Estimates for ideal, clean interfaces

fcc Cu(100) grown on cubic LaNi2(111) by estimated r2SCAN+rVV10 => work of separation 2.7 J/m²
TaN(10-11) (P-6m2) grown on L10 NbIr(101) by estimated r2SCAN+rVV10 => work of separation 4.4 J/m²
hexagonal Sr(0001) grown on tetragonal BiOF(001) by estimated r2SCAN+rVV10 (remark: this method failed a lab check: work of separation) => work of separation 0.9 J/m²
tetragonal YSi2(001) grown on orthorhombic SrNbO3(010) by estimated r2SCAN+rVV10 => work of separation 2.3 J/m²